# Output of a DFT surrogate for real and hypothetical materials (not first-principles results)

Al2GeTe in Pmc2_1, no. 26
functional: ML-G0W0 with spin-orbit coupling
estimated band gap: 1.63 eV

AgIn4S2 in C2/m, no. 12
functional: ML-r²SCAN
shear modulus: 14.1 GPa

GeSbSe in C2/m, no. 12
functional: ML-HSE
electronic permittivity: 11.8

Pnma CaZrO3(100) on Pm-3m Rb3OCl(100), fit 2
functional: ML-r2SCAN+rVV10 with HSE06 band edges
valence offset (film less substrate): -1.63 eV

ZrSr2TeI5 in P-1, no. 2
functional: ML-r2SCAN+rVV10
formation energy: -1.58 eV/atom

TeMoO6 in Amm2, Te on Mo's site, in the growth that favours it most
functional: ML-r2SCAN with HSE06 band edges
remark: further charges may be stable
formation energy with Fermi level in mid gap: 0.66 eV

ZnPt2PdMg2Sc2 in P-4m2, no. 115
functional: ML-r²SCAN
estimated band gap: 0.00 eV

hexagonal SrCuAs(0001)/cubic GeTe(110), coincidence cell 4
functional: ML-r2SCAN+rVV10
remark: this method failed a lab check
work of separation: 0.98 J/m²

amorphous Fe61Co29Zr10
functional: ML-r²SCAN
remark: a learned potential made the glass
formation energy: 0.03 eV/atom

Mn2P2O7·2H2O in P2_1/c, no. 14
functional: ML-HSE
estimated band gap: 5.03 eV

MoZr2O7 in C2/c, no. 15
functional: ML-r²SCAN
electronic permittivity: 4.73

HfSiPd in Imma, no. 74, (100)-oriented surface
functional: ML-r²SCAN
surface energy: 2.13 J/m2

Zn2Ni8Ti in C2/m, no. 12
functional: ML-r²SCAN
plasma frequency: 2.98 eV

NiLi2SiO4 in Pmn2_1, no. 31
functional: ML-r2SCAN+U
remark: without LO-TO splitting
highest zone-center phonon: 940 cm-1

Cu2SiTe2Se in Cmc2_1, no. 36
functional: ML-r²SCAN
mean lattice thermal conductivity with one isotope of each element at 300 K by the Boltzmann equation in r2SCAN: 5.0 W/(m K)

LaScO3/BaSnO3 heterostructure grown on KNbO3(001)
functional: an ML model of a dielectric-dependent hybrid with spin–orbit coupling
remark: this method failed a lab check
hole barrier from the first layer into the second: 0.65 eV

β-Ga1.75In0.25O3/β-AlGaO3 heterostructure grown on β-Al0.75Ga1.25O3(001)
functional: an ML model of a dielectric-dependent hybrid with spin–orbit coupling
remark: this method failed a lab check
hole barrier from the first layer into the second: 0.18 eV

a-Si0.69Al0.2Ti0.11O1.178N0.481
functional: an ML model of a learned potential
density: 2.69 g/cm³

tetragonal AlGaAs2(100) [zincblende (110)]/rhombohedral CuAlO2(11-20)
functional: ML-r2SCAN+rVV10
remark: this method failed a lab check
work of separation: 1.00 J/m²

Ti4Al4Cu3RuRh4 in Pnnm
functional: ML-r2SCAN, quasi-harmonic to first order
mean linear thermal expansion at 300 K by r2SCAN: 9.4 10⁻⁶/K

Ag0.5Na0.5NbO3/LaGaO3 heterostructure grown on CaZrO3(001)
functional: an ML model of a dielectric-dependent hybrid with spin–orbit coupling
remark: this method failed a lab check
electron barrier from the first layer into the second: 2.30 eV

VTe2–PtTe2 monolayer interface
functional: ML-r2SCAN+rVV10 with HSE06 band edges
remark: this method failed a lab check
electron barrier: 0.75 eV

W21Mo3GaAl7Zr16 in P-3, no. 147
functional: ML-r²SCAN
plasma frequency: 2.34 eV

AlVSn2 in P4/mmm, no. 123
functional: ML-r²SCAN
plasma frequency: 3.87 eV